Rough figures, taken from calculations and perturbed at random.

The table lists the approximate DFT-r2SCAN Arrhenius activation energy for diffusion for Cu-vacancy-assisted migration of Cu-site Zr in copper as 1.52 eV.
The entry for Au-vacancy-assisted migration of Au-site Al in gold records the approximate DFT-r2SCAN Arrhenius activation energy for diffusion as 0.35 eV.
With the approximate DFT-r2SCAN functional, the Arrhenius activation energy for diffusion for Ti-vacancy-assisted migration of Ti-site Mn in hexagonal titanium (P6_3/mmc, hcp) works out to 3.29 eV.
Within the approximate DFT-r2SCAN approximation, the Arrhenius activation energy for diffusion for Ir-vacancy-assisted migration of Ir-site Sn in iridium takes the value 3.9 eV.
Density functional theory with approximate DFT-r2SCAN puts the Arrhenius activation energy for diffusion for Ru-vacancy-assisted migration of Ru-site Pd in ruthenium at 4.81 eV.
The entry for Nb-vacancy-assisted migration of Nb-site Zn in niobium records the approximate DFT-r2SCAN Arrhenius activation energy for diffusion as 3.21 eV.
Turning to Al-vacancy-assisted migration of Al-site Pt in aluminum, the approximate DFT-r2SCAN Arrhenius activation energy for diffusion amounts to 1.54 eV.
In this work, the Arrhenius activation energy for diffusion for Cu-vacancy-assisted migration of Cu-site Ga in copper at the approximate DFT-r2SCAN level is 1.62 eV.
The approximate DFT-r2SCAN data give the Arrhenius activation energy for diffusion for Au-vacancy-assisted migration of Au-site Ag in gold as 0.69 eV.
The Arrhenius activation energy for diffusion obtained with approximate DFT-r2SCAN for Ru-vacancy-assisted migration of Ru-site Co in ruthenium is about 5.09 eV.
As for W-vacancy-assisted migration of W-site In in tungsten, the Arrhenius activation energy for diffusion with approximate DFT-r2SCAN comes out at 5.39 eV.
[approximate DFT-r2SCAN] The Arrhenius activation energy for diffusion for Ni-vacancy-assisted migration of Ni-site Mn in nickel is about 2.43 eV.
Note on Al-vacancy-assisted migration of Al-site Zn in aluminum: Arrhenius activation energy for diffusion with approximate DFT-r2SCAN is about 0.90 eV.
For W-vacancy-assisted migration of W-site Mn in tungsten, we find the approximate DFT-r2SCAN Arrhenius activation energy for diffusion to be about 5.46 eV.
We consider Pt migration by the vacancy mechanism in Ru (P63/mmc, hcp, on Ru's site, paired with a vacancy of Ru), for which the approximate DFT-r2SCAN Arrhenius activation energy for diffusion is 4.94 eV.
Question: For Ta-vacancy-assisted migration of Ta-site Pd in cubic tantalum (Im-3m, bcc), what is the Arrhenius activation energy for diffusion in approximate DFT-r2SCAN? Answer: about 3.93 eV.
With the approximate DFT-r2SCAN functional, the Arrhenius activation energy for diffusion for Ir-vacancy-assisted migration of Ir-site Pt in iridium works out to about 4.0 eV.
Entry for Ti-vacancy-assisted migration of Ti-site Co in hexagonal titanium (P6_3/mmc, hcp) (remark: The search reached its limit of time before it had tried every likely hop, so a lower path is likelier than usual): approximate DFT-r2SCAN Arrhenius activation energy for diffusion = 2.75 eV.
